Surrogate-model predictions

With ML-r2SCAN+rVV10, we obtain for the Pm-3m HfIr3(110)/P2_1/m Bi2In4S9(001) interface (remark: this method failed a lab check: work of separation) a separation work of 2.84 J/m².